Formula; Symmetry; Case; Theory; Remark; (1-/0) CTL above the VBM [eV]
triclinic SrZr(PO4)2; P-1; manganese dopant on a zirconium site (MnZr); ML-HSE06; further charges may be stable; 1.81
rhombohedral GeSb2S4; R3m; missing germanium atom (VGe); ML-HSE06; further charges may be stable; 0.04
LaSiBO5; P31; N on O's site; ML-r²SCAN with HSE06 band edges; further charges may be stable; 1.98
rhombohedral CdBe4S5; R3m; tungsten dopant on a sulfur site (WS); ML-r²SCAN with HSE06 band edges; further charges may be stable; 2.14
monoclinic TiO2; C2/m; aluminum dopant on a titanium site (AlTi); ML-HSE06; further charges may be stable; 1.11
B6As; R-3m; As vacancy; ML-DD-RSH-CAM; further charges may be stable; 2.83
rhombohedral ZnGaAsS; R3m; carbon dopant on an arsenic site (CAs); ML-r²SCAN with HSE06 band edges; further charges may be stable; 0.02
orthorhombic CaGa2O4; Pna21; fluorine dopant on an oxygen site (FO); ML-r²SCAN with HSE06 band edges; further charges may be stable; 4.23